# Surrogate-model predictions for real and hypothetical materials (not simulated directly)

When Mo3Nb/a-HfO2 is calculated with ML-r2SCAN meta-GGA (remark: a learned potential made the glass; this method failed a lab check), the effective work function is 3.81 eV.

We ran ML-r2SCAN meta-GGA on Mn3Ir/a-Al2O3, interfacial oxygen 4.5 nm⁻² (remark: a learned potential made the glass; this method failed a lab check) and found that its effective work function is 5.09 eV.

We ran ML-r2SCAN meta-GGA on crystalline Nb3Hf on amorphous SiO2 (remark: a learned potential made the glass; this method failed a lab check) and found that its effective work function is 3.84 eV.

When MoSi/a-HfO2, interfacial oxygen 4.5 nm⁻² is calculated with ML-r2SCAN meta-GGA (remark: a learned potential made the glass; this method failed a lab check), the effective work function is 4.46 eV.

We ran ML-r2SCAN meta-GGA on largely disordered Y3Co on amorphous HfSiO4 (remark: a learned potential made the glass; this method failed a lab check) and found that its effective work function is 3.65 eV.

When InPt/a-ZrO2 is calculated with ML-r2SCAN meta-GGA (remark: a learned potential made the glass; this method failed a lab check), the effective work function is 4.19 eV.

When crystalline Re3Al/a-ZrO2 is calculated with ML-r2SCAN meta-GGA (remark: a learned potential made the glass; this method failed a lab check), the effective work function is 4.10 eV.

We ran ML-r2SCAN meta-GGA on ScTi on amorphous HfO2 (remark: a learned potential made the glass; this method failed a lab check) and found that its effective work function is 3.38 eV.

When Cr3W/a-Al2O3 is calculated with ML-r2SCAN meta-GGA (remark: a learned potential made the glass; this method failed a lab check), the effective work function is 4.06 eV.

We ran ML-r2SCAN meta-GGA on PtY on amorphous ZrO2 (remark: a learned potential made the glass; this method failed a lab check) and found that its effective work function is 3.61 eV.

When AlCr/a-ZrO2 is calculated with ML-r2SCAN meta-GGA (remark: a learned potential made the glass; this method failed a lab check), the effective work function is 3.65 eV.

We ran ML-r2SCAN meta-GGA on Cu3Ni/a-HfO2 (remark: a learned potential made the glass; this method failed a lab check) and found that its effective work function is 4.12 eV.

When crystalline TiN/a-HfO2 is calculated with ML-r2SCAN meta-GGA (remark: a learned potential made the glass; this method failed a lab check), the effective work function is 3.67 eV.

We ran ML-r2SCAN meta-GGA on Pb3Pt/a-SiO2 (remark: a learned potential made the glass; this method failed a lab check) and found that its effective work function is 3.84 eV.

We ran ML-r2SCAN meta-GGA on Nb3Ni on amorphous HfO2 (remark: a learned potential made the glass; this method failed a lab check) and found that its effective work function is 3.79 eV.

We ran ML-r2SCAN meta-GGA on AuBa/a-HfSiO4 (remark: a learned potential made the glass; this method failed a lab check) and found that its effective work function is 3.64 eV.